## HgPSe [P3m1]
ML-r2SCAN+rVV10 results
me* along c: 0.262 m₀